# Predictions of a model fitted to DFT (not simulated directly)

Q: What does ML-r²SCAN give for Ba$_{6}$Be (P$\bar{6}$m2, No. 187)?
A: The atomization energy per atom is 2.15 eV per atom.

Q: What does ML-r2SCAN+rVV10 give for Cd$_{3}$In$_{3}$Bi$_{2}$S$_{8}$ (R$\bar{3}$m, No. 166)?
A: The atomization energy per atom is 3.15 eV per atom.